Output of a DFT surrogate for materials that may not exist (not first-principles results).

compound; theory; remark; Schottky barrier height for electrons [eV]
PdH/CdTe (001); ML-r2SCAN with HSE06 band edges; this method failed a lab check; 0.3